compound & symmetry & case & functional & remark & result \\
\hline
monoclinic MoNbAlO7 & C2/m & Mg-for-Mo substitution (Mg_Mo) & ML-HSE06 hybrid DFT & further charges may be stable & transition level above valence band (+1/0) 1.59 eV \\
PbZr0.75Ti0.25O3/BaZrO3 on Ba0.5Pb0.5SnO3(001) & - & - & an ML model of a dielectric-dependent hybrid with spin–orbit coupling & this method failed a lab check & hole barrier from the first layer into the second 1.10 eV \\
InAs(110) covered by YRh & - & - & ML-r2SCAN meta-GGA & - & interface energy -0.42 J/m² \\
tetragonal Be2GeSiAs4 & I-4 & As vacancy (V_As) & ML-r²SCAN with HSE06 band edges & further charges may be stable & transition level above valence band (+1/0) 0.38 eV \\
Y0.5Bi0.5ScO3/Ba0.5Pb0.5TiO3 heterojunction, strained to NdScO3 (001) & - & - & an ML model of a dielectric-dependent hybrid with spin–orbit coupling & this method failed a lab check & hole barrier from the first layer into the second 0.09 eV \\
Er2Rh2Ag & P-4m2 & - & ML-r2SCAN meta-GGA & 4f levels left out & predicted band gap 0.00 eV \\
orthorhombic ZnMgS2 & Pca2_1 & - & ML-HSE06 hybrid DFT & - & predicted band gap 3.98 eV \\
PbTiO3/KNbO3 heterojunction, strained to Ba0.5Sr0.5Zr0.25Ti0.75O3 (001) & - & - & an ML model of a dielectric-dependent hybrid with spin–orbit coupling & this method failed a lab check & electron barrier from the first layer into the second -0.44 eV \\
Pb2O3(10-1)/YbIn(110) junction & - & - & ML-r²SCAN+rVV10 & this method failed a lab check & work of separation 3.53 J/m² \\
hexagonal Gd2Si3O9 & P6_3/m & - & ML-r²SCAN0 & - & static dielectric constant 7.4 \\
trigonal Bi2Mg2Ba & P-3m1 & H interstitial defect (H_i), in the growth that favours it most & ML-r²SCAN+rVV10 with HSE06 band edges & further charges may be stable & formation energy with Fermi level in mid gap 1.25 eV \\
cubic Zr2Sb & Pm-3 & - & ML-r2SCAN meta-GGA & - & plasma frequency 3.15 eV \\
rhombohedral SnNi3V2BaO10 & R3c & - & ML-r2SCAN meta-GGA & - & mean linear thermal expansion at 300 K 9.6 ppm/K \\
BaGeF6(11-20)/ZnGa2O4(110) heterointerface & - & - & ML-r²SCAN+rVV10 with HSE06 band edges & - & valence offset (film less substrate) -2.88 eV \\
In0.375Al0.625As0.9375Sb0.0625/In0.125Ga0.875As heterojunction, strained to Ge (110) & - & - & ML-HSE06 with spin–orbit coupling & this method failed a lab check & electron barrier from the first layer into the second -0.17 eV \\
HgMoO4 & C2/c & (001) surface, from the bulk band edges & ML-HSE06 hybrid DFT & - & ionization energy 8.27 eV \\
solid solution of chromium in copper at a temperature of 850 K & - & - & ML-r2SCAN meta-GGA & - & free energy of segregation to grain boundaries -0.30 eV \\
CdSnAs2(110)/HfSe3(001) heterointerface & - & - & ML-r²SCAN+rVV10 with HSE06 band edges & - & valence offset (film less substrate) 0.49 eV \\
rhombohedral La2SiSnSe3O4 & R-3m & Ag interstitial defect (Ag_i) & an ML model of the study of a defect (r²SCAN, against HSE06's band edges) & further charges may be stable & defect's formation energy in mid-gap, under the growth that favours it 1.31 eV \\
AlGaN2(0001) covered by YZn & - & - & ML-r²SCAN with HSE06 band edges & this method failed a lab check & electron barrier 1.10 eV \\
orthorhombic Pd2TiCa3 & Immm & - & ML-r2SCAN meta-GGA & - & plasma frequency 2.30 eV \\
tetragonal Pd6NiTiTe & I4/mmm & - & ML-r2SCAN meta-GGA & - & phonon-limited resistivity at 300 K 32.0 μΩ cm \\
film of Al3Ga on a-HfO2 & - & - & ML-r2SCAN meta-GGA & a learned potential made the glass & unrelaxed work of separation 1.98 J/m² \\
tetragonal TiZr3Sr4O12 & I4mm & Sr vacancy migration, ion charge: 2, path: the easiest & ML-r²SCAN on a learned potential's paths & - & migration barrier 3.01 eV \\
monoclinic Ga4K2O7 & P2_1/c & - & ML-r²SCAN+rVV10 & - & predicted band gap 3.45 eV \\
MoNi5Mn6 & Cmmm & - & ML-r2SCAN meta-GGA & - & formation energy -0.15 eV per atom \\
a-(SiO2)0.7(Bi2O3)0.111(CaO)0.189 & - & - & ML-r²SCAN+rVV10 & a learned potential made the glass & formation energy -2.76 eV/atom \\
Sr3MnO5 & P4cc & - & ML-r²SCAN+U & - & electron effective mass 0.88 electron masses \\
CuPd(110)/CaWO4(001) & - & - & ML-r²SCAN+rVV10 with HSE06 band edges & - & electron barrier 1.49 eV \\
KTa0.25Nb0.75O3/KTa0.5Nb0.5O3 heterojunction, strained to GdScO3 (001) & - & - & an ML model of a dielectric-dependent hybrid with spin–orbit coupling & this method failed a lab check & hole barrier from the first layer into the second 0.05 eV \\
orthorhombic Ba3Zr2SiAg3Au2 & Pnma & - & ML-PBEsol with spin–orbit coupling & - & phonon-limited resistivity at 300 K 141 μΩ cm \\
monoclinic RbCsSb2O4 & C2 & Cs vacancy (V_Cs), in the growth that favours it most & ML-r²SCAN with HSE06 band edges & further charges may be stable & formation energy with Fermi level in mid gap 0.75 eV \\